Compound  Space group  Functional  ε(0)
Ba₂O₉V₂Zn₂  P2₁  ML-HSE06 hybrid DFT  10.4
GeLi₂O₄Zn  R3̄  ML-r²SCAN and r²SCAN+rVV10  6.45
In₂S₉Th₃  I4̄m2  ML-HSE06 hybrid DFT  20.6
Cu₂MgMn₃O₈  P4₃32  ML-r²SCAN+U and HSE06  16.4
BaCo₄O₁₂Sb₂  C2/c  ML-r2SCAN meta-GGA  11.5
La₃O₇Ta  C222₁  ML-r2SCAN meta-GGA  28.0
Ba3ErRhO6  R-3c  ML-r2SCAN meta-GGA  14.6
AlBaO₆ScZr  C2/m  ML-r2SCAN meta-GGA  15.2
InSbSr₂Te₅  Pnma  ML-r²SCAN and r²SCAN+rVV10  31.6
Cl₂Mg  I4̄3m  ML-PBE0  4.64
NaNbO₆SnSr  F4̄3m  ML-HSE06 hybrid DFT  36.5
La₁₀O₂₇Y₈  P1  ML-r2SCAN meta-GGA  16.6
Al₄CaCdSe₆Te₂  Cccm  ML-r²SCAN and r²SCAN+rVV10  10.6
F₆PdSn  R3̄  ML-r²SCAN and HSE06  4.97
SiPoO4  P2/c  ML-r²SCANh  28.4
Be₃O₄Zn  I4̄2m  ML-r2SCAN meta-GGA  7.7
Er₂HfLi₃S₁₁  P1̄  ML-r²SCAN and r²SCAN+rVV10  11.2
Ge₂MgO₅  Cmce  ML-r2SCAN meta-GGA  10.7
AsInOSeZn₂  Pnna  ML-r²SCAN+rVV10  13.6
H₂Lu₄O₅  C2  ML-r²SCAN+D4  13.1
B₄Ba₄GeO₁₄Ti  P1  ML-r2SCAN meta-GGA  10.3
ZnGaFeSnO6  R3  ML-r²SCANh  15.4
Ge₂O₆Ti  C2/c  ML-r²SCANh  11.8
MnO₈Pt₃  Cmmm  ML-r²SCAN and HSE06  13.4
BaCuO₆Se₂  C2/c  ML-r²SCAN and HSE06  7.7
Ce₂Na₂O₇  P1̄  ML-HSE06 hybrid DFT  13.3
LaO₅ScSr₂  P2₁2₁2₁  ML-r2SCAN meta-GGA  21.2
AlAsO₄  I4̄  ML-r2SCAN meta-GGA  4.02
Y2AgCuO4  P-6m2  ML-r2SCAN meta-GGA  10.1
KUSi2O7  P4/mbm  ML-r²SCANh  9.1
Co₂NaSe₄TlY  P2₁/m  ML-r²SCAN and HSE06  18.2
CaCuI₂O  P3̄m1  ML-PBEsol+U  9.8